Learned estimates of DFT results for possibly hypothetical materials (not first-principles results):

We ran ML-r2SCAN meta-GGA on Al6Zn2Rh [Cm] and found that its bulk modulus (K) is 100 GPa.
We ran ML-r2SCAN meta-GGA on orthorhombic La3Mg4Ni2Sn12Pb [Imm2] and found that its bulk modulus (K) is 58 GPa.
We ran ML-r2SCAN meta-GGA on orthorhombic Mg5SrS6 [Imm2] and found that its bulk modulus (K) is 55 GPa.
We ran ML-r2SCAN meta-GGA on monoclinic AgMgSb2Se4 [P2/m] and found that its bulk modulus (K) is 61 GPa.